Estimates for ideal, clean interfaces

ML-estimated r2SCAN+rVV10 predicts that P4/mmm FeNi(001) on Pbcn Mo2C(101) has an ideal work of separation of 4.27 J/m2.

ML-estimated r2SCAN+rVV10 predicts that Co (0001) on W5Si3-structured W5Si3 (101) (remark: this method has passed no lab check, and failed one on pairs that react) has an ideal work of separation of 4.29 J/m2.